A fitted model's guesses:

[ML-r²SCAN with HSE06 band edges] PdYSb [F-43m, #216], point defect Ge_Sb, in the growth that favours it most (remark: further charges may be stable): formation energy at the VBM for charge state -1 = 0.44 eV
[ML-r²SCAN with HSE06 band edges] Al4Be3O9 [P-1, #2], point defect Mg_Al, in the growth that favours it most (remark: further charges may be stable): formation energy at the VBM for charge state -1 = 3.48 eV